# Estimates from a network trained on simulations for materials that may not exist

Compound	Space group	Case	Functional	Remark	Result
Ba$_{3}$Sc(CO$_{3}$)F$_{7}$	P1, #1	-	ML-DFT-r2SCAN	-	enthalpy of formation -3.58 eV atom⁻¹
Pd (110) contact to 1L SnS	-	-	ML-r2SCAN+rVV10	-	ideal work of separation (unrelaxed) 3.01 J/m^2
a-Te-Si-Ge (13 at.% Si and 6 at.% Ge, balance Te)	-	-	ML-r2SCAN+D3	a learned potential made the glass	estimated E$_{g}$ excluding tail states 1.03 eV
BaLaAgS3	Pnma	(410) surface	ML-r2SCAN+rVV10	-	surface energy σ 0.75 J/m^2
Y$_{2}$TaNbO$_{8}$	P2/c, #13	at 300 K	ML-DFT-r2SCAN	-	isotopically pure κ$_{ph}$ 3.7 W/m-K
CaPd$_{2}$Au$_{3}$ (30$\bar{3}$1)	P6/mmm, #191	-	ML-DFT-r2SCAN	-	work function φ 4.34 eV
a-ZrHfSiAlON (20.2 at.% Zr, 5.4 at.% Hf, 5.4 at.% Si, 5.1 at.% Al, 52.4 at.% O and 11.5 at.% N)	-	-	ML-r2SCAN+rVV10	a learned potential made the glass	formation energy relative to the pure elements -3.12 eV atom⁻¹
LiCe2IrO6	P21/c	-	ML-DFT-r2SCAN	-	hole mass 5.1 m_0